Machine-learning estimates, not calculations

At the ML-estimated HSE06 level, substitutional Lu on the Hf sublattice next to an O_i interstitial in monoclinic HfO2 (remark: shallow levels aren't counted) shows a ε(0/-1) above the valence band maximum of 1.22 eV.